Surrogate-model predictions

compound & symmetry & case & method & remark & result \\
\hline
AlN & P63mc & B migration by the interstitial mechanism, wurtzite, charge +1 & surrogate r2SCAN & - & migration barrier 1.25 eV \\
cubic gallium phosphide & - & In-on-Ga substitution paired with P on the Ga site & ML-HSE06 & shallow levels aren't counted & donor ionization energy (+1/0) 1 eV \\
rutile titanium dioxide & P4$_2$/mnm, tetragonal & As-on-O substitution paired with a Na-on-Ti substitution & ML-predicted HSE06 & shallow levels aren't counted & (-2/-3) charge transition level above the VBM 2.26 eV \\
monoclinic hafnium oxide & - & interstitial N diffusion, q = -1 & surrogate HSE06 & - & migration barrier 2.1 eV \\
tetragonal SrTiO3 & I4/mcm & Ta on Sr's site next to interstitial vanadium (V, which isn't a vacancy) & surrogate HSE06 & shallow levels aren't counted & (+2/+1) charge transition level below the CBM 0.33 eV \\
zincblende SiGe & F$\bar{4}$3m, cubic & Ba-on-Ge substitution paired with a Sn-on-Ge substitution, ordered alloy phase & estimated HSE06 & - & pair binding energy (($\mathrm{Ba_{Ge}}$–$\mathrm{Sn_{Ge}}$) (q = +2) from $\mathrm{Ba_{Ge}}$ (q = +2) + $\mathrm{Sn_{Ge}}$ (q = 0), positive means attraction) 0.18 eV \\
corundum alumina & - & interstitial Ta diffusion, q = 0 & ML-predicted r2SCAN & - & migration barrier 2.14 eV \\
fluorite-type nickel disilicide & - & diffusion of Ni-site Hf via Ni vacancies & ML-estimated r2SCAN & - & migration barrier 2.94 eV \\
cubic Y2O3 & Ia-3 & Al on Y's site next to Be on Y's site & ML-HSE06 & - & pair binding energy (($\mathrm{Al_{Y}}$–$\mathrm{Be_{Y}}$) (q = 0) from $\mathrm{Al_{Y}}$ (q = 0) + $\mathrm{Be_{Y}}$ (q = 0), positive means attraction) 0.64 eV \\
silicon-I & - & interstitial Cl paired with interstitial Li & ML-estimated HSE06 & shallow levels aren't counted & (+2/+1) charge transition level above the VBM 0.67 eV \\
beta-silicon nitride & P6$_3$/m, hexagonal & Ba-on-Si substitution paired with a Si vacancy & ML-predicted HSE06 & - & pair binding energy (($\mathrm{Ba_{Si}}$–$\mathrm{V_{Si}}$) (q = 0) from $\mathrm{Ba_{Si}}$ (q = 0) + $\mathrm{V_{Si}}$ (q = 0), positive means attraction) 4.19 eV \\
c-indium oxide & - & Zn-on-In substitution paired with an In vacancy & ML-predicted HSE06 & shallow levels aren't counted & (-1/-4) charge transition level above the VBM 2.58 eV \\
hexagonal lanthanum oxide & - & B-on-La substitution paired with an O vacancy & ML-HSE06 & - & pair binding energy (($\mathrm{B_{La}}$–$\mathrm{V_{O}}$) (q = -4) from $\mathrm{B_{La}}$ (q = -2) + $\mathrm{V_{O}}$ (q = -2), positive means attraction) 0.83 eV \\
B4 zinc oxide & - & Li-on-Zn substitution paired with interstitial Cr & ML-predicted HSE06 & - & pair binding energy (($\mathrm{Li_{Zn}}$–$\mathrm{Cr_{i}}$) (q = +1) from $\mathrm{Li_{Zn}}$ (q = -1) + $\mathrm{Cr_{i}}$ (q = +2), positive means attraction) 1.78 eV \\
beta-Ga2O3 & C2/m & Sc on Ga's site next to Zr on Ga's site & estimated HSE06 & - & pair binding energy (neutral pair from neutral constituents, positive means attraction) 0.08 eV \\
zincblende zinc selenide & - & interstitial Zr diffusion, q = +1 & ML-r2SCAN & - & migration barrier 1.5 eV \\